formula & theory & remark & work of separation W_sep [J m⁻²] \\
\hline
bilayer Cd2Al2Se5 & ML-r2SCAN+rVV10 & this method failed a lab check & 0.258 \\
bilayer Nb2CO2 & ML-r2SCAN+rVV10 & this method failed a lab check & 0.402 \\
bilayer TcO3F & ML-r2SCAN+rVV10 & this method failed a lab check & 0.277 \\
bilayer ThNBr & ML-r2SCAN+rVV10 & this method failed a lab check & 0.368 \\
bilayer NbS4I & ML-r2SCAN+rVV10 & this method failed a lab check & 0.250 \\
bilayer Li2TeO3 & ML-r2SCAN+rVV10 & this method failed a lab check & 0.274 \\
bilayer SnPHO3 & ML-r2SCAN+rVV10 & this method failed a lab check & 0.320 \\
bilayer Lu2PBr2 & ML-r2SCAN+rVV10 & this method failed a lab check & 0.237 \\